Machine-learning estimates, not calculations

According to ML-estimated HSE06, the C_Al-Sn_Al complex in alpha-Al2O3 (remark: shallow levels aren't counted) has a ε(+2/+1) − E_V of 4.38 eV. According to ML-estimated HSE06, a Fe atom at an interstitial site next to a H atom at an interstitial site in wurtzite BeO (remark: shallow levels aren't counted) has a transition level above valence band (0/-1) of 6.95 eV. At the surrogate HSE06 level, the first-neighbour pair formed by a single Sr atom replacing In and N substituting for O in cubic In2O3 (remark: shallow levels aren't counted) shows a E(+2/+1) − E_VBM of 1.68 eV. According to estimated HSE06, the Li_Al substitutional defect directly beside interstitial Li in B3 AlAs (remark: shallow levels aren't counted) has a 0/-1 ionization level above the VBM of 0.31 eV.